Estimates from a network trained on simulations for possibly hypothetical materials (not calculations)

Fe0.82Co0.12B0.06 glass by ML-r²SCAN (remark: a learned potential made the glass) => formation energy 0.09 eV per atom
Ga0.18Ge0.33As0.12S0.37 glass by an ML model of a learned potential => mass density (ρ) 3.99 g/cm3
LaNi4Zn6 (P-6m2) by ML-r²SCAN => predicted bandgap energy 0.00 eV
Al0.32Co0.05As0.63 glass by ML-r²SCAN with HSE06's shift (remark: a learned potential made the glass; this method failed a lab check) => predicted Tauc bandgap Eg 1.73 eV
Sr3AuAl3 (C2/m) by ML-r²SCAN => E_f -0.38 eV per atom
Ru3Ir electrode on Al2O3, interfacial oxygen 4.5 nm⁻² by ML-r²SCAN (remark: a learned potential made the glass) => W_sep (unrelaxed) 1.66 J/m²
(10-14)-oriented Y2GeSe surface (R-3m) by ML-r²SCAN => *CO adsorption energy ΔE from r2SCAN -0.95 eV
La3GaNi5Bi8Pd2 (C2/m) by ML-r²SCAN => E_f -0.47 eV per atom
Sn(100) on ZrO2(111) (baddeleyite structure) by ML-r²SCAN+rVV10 with HSE06 band edges => n-type barrier height 1.23 eV
Re (0001) on a ThO2 (111) substrate by ML-r²SCAN+rVV10 (remark: this method failed a lab check) => work of separation (WoS) 1.34 J/m²
P4/mbm Nb3Si2 (100)/Pm-3m SrTiO3 (100) interface by ML-r²SCAN+rVV10 (remark: this method failed a lab check) => work of interfacial separation 2.35 J/m²
Si0.83W0.1Mg0.07O2.03 glass by ML-r²SCAN+rVV10 (remark: a learned potential made the glass) => elastic modulus (E) 61 GPa
Ga0.07Ge0.2Sb0.09Se0.64 glass by an ML model of a learned potential => mass density (ρ) 4.41 g/cm3
YCo2Te10 (Cmcm) by ML-r²SCAN => plasma frequency 2.42 eV
Ba3La10CuIr2 (C2/m) by ML-r²SCAN => E_f -0.23 eV per atom
CaTi4Mn3P4 (P4_2nm), neutral vacancy on the Ti sublattice (V_Ti), titanium-rich environment by ML-r²SCAN => defect formation enthalpy ΔHf 2.23 eV
Ag3RuCl6 (P-31c) by ML-r²SCAN+rVV10 => mh* 3.4 m_0
Nb2ZnN (P-3m1) by ML-r²SCAN => K0 189 GPa
(001)-oriented La2Pt9Li3 surface (C2/c) by ML-r²SCAN => surface formation energy 1.35 J/m²
NiMn2Se5 (Cmcm) by ML-r²SCAN+rVV10 => plasma frequency 2.12 eV
junction between Si1−xGex (x = 0.65625) and Si1−xGex (x = 0.1875) (substrate: Si(001)) by ML-HSE06 + spin-orbit coupling (remark: this method failed a lab check) => valence band offset (Si0.34375Ge0.65625 relative to Si0.8125Ge0.1875) 0.49 eV
CaZr2F10 (C2/c) by ML-r²SCAN => high-frequency dielectric constant 2.14
Rb2SrCr3S11 (C2/m) by ML-r²SCAN => electron effective mass 4.9 m_0
junction between AlxGa1−xAs (x = 0.125) and GaAs (substrate: GaAs(110)) by ML-HSE06 + spin-orbit coupling (remark: this method failed a lab check) => valence band offset (Al0.125Ga0.875As relative to GaAs) -0.07 eV
(001)-oriented MgCo4Al8 surface (I4/mmm) by ML-r²SCAN => E_vac − EF 3.98 eV
Mn3VSe4 (Cmm2) by ML-r²SCAN => electron effective mass 3.0 m_0
Y3AlCo3S6 (Pmna) by ML-r²SCAN => electron-phonon resistivity at 300 K 105 μΩ-cm
amorphous Zr62Fe38 oxide by ML-r²SCAN+rVV10 (remark: a learned potential made the glass) => elastic modulus (E) 125 GPa
(10-1)-oriented Ag2AlGaTe3Se surface (P1) by ML-r²SCAN => surface formation energy 0.32 J/m²
junction between In0.875Ga0.125As0.5Sb0.5 and AlAs1−xSbx (x = 0.875) (substrate: GaSb(001)) by ML-HSE06 + spin-orbit coupling (remark: this method failed a lab check) => valence band offset (In0.875Ga0.125As0.5Sb0.5 relative to AlAs0.125Sb0.875) 0.34 eV
(010)-oriented SrSc2S4 surface (Cmcm), from the bulk band edges by ML-HSE06 => VBM depth below vacuum 5.96 eV
Si0.66B0.34O1.83 glass by ML-r²SCAN+rVV10 (remark: a learned potential made the glass) => formation energy -2.84 eV per atom